Within ML-r2SCAN with hybrid band edges, Si covered by Pr$_{0.8}$Er$_{0.2}$O$_{1.5}$ (remark: a learned potential made the glass; this method failed a lab check; 4f levels left out) is found to have a conduction band offset (CBO, the insulator relative to the semiconductor) of 1.61 eV. Within ML-r2SCAN+U, CuMgP2O7 (C2) is found to have a predicted band gap E$_g$ of 2.29 eV. Within ML-HSE06, the IrMg$_2$RuH$_7$ (10$\bar{1}$0) surface (No. 194) (from the bulk band edges) is found to have an ionization potential (IP) of 4.86 eV. Within ML-r2SCAN+rVV10, a tetragonal CdZnTe$_2$(100) [zincblende (110)]/rhombohedral RbSmSe$_2$(10$\bar{1}$4) junction (remark: this method failed a lab check) is found to have a work of separation of 0.37 J/m2. C$_{27}$H$_{41}$NO$_8$S (No. 1) was studied in ML-r2SCAN+rVV10, where its shear modulus G equals 5.2 GPa. Within ML-r2SCAN, the Eu$_3$TlSb (111) surface (No. 15) is found to have a work function Φ of 2.73 eV. Within ML-r2SCAN, the Ti$_9$Cu$_2$IrO$_9$ (011) surface (No. 2) is found to have a work function Φ of 3.52 eV. The (001) surface of Li2HfN (Cmcm) was studied in ML-r2SCAN, where its surface energy equals 0.77 J/m2. Within ML-HSE06, O on S's site in ZnAlPS (P3m1) (remark: further charges may be stable) is found to have a (-1/0) thermodynamic transition level above the valence band edge of 2.76 eV. KSr$_2$O(BO$_3$) (No. 12) was studied in ML-r2SCAN, where its predicted band gap E$_g$ equals 3.98 eV. Within ML-r2SCAN+rVV10, the Sr$_2$O$_3$ (001) surface (No. 14) is found to have a surface energy of 0.75 J/m2. Within ML-r2SCAN+rVV10, the NaBeP$_3$O$_9$ (011) surface (No. 19) is found to have an ionization potential (IP) of 7.35 eV. Within ML-r2SCAN, BaSrSb$_2$O$_6$ (No. 146) is found to have a predicted band gap E$_g$ of 1.30 eV. Within ML-r2SCAN, In$_2$AsP(001) covered by HfH$_2$ is found to have an interfacial energy of 0.45 J/m2. Within ML-r2SCAN with HSE06 band edges, a Nb-on-In antisite in InNbO$_4$ (No. 30) (growth conditions most conducive to defect formation) (remark: further charges may be stable) is found to have an E$_{form}$ (E$_F$ at midgap) of -1.82 eV. Within ML-r2SCAN+rVV10, BiBO$_3$ (No. 14) is found to have an isotopically pure average lattice thermal conductivity at 300 K (r2SCAN, BTE) of 2.14 W/(m K).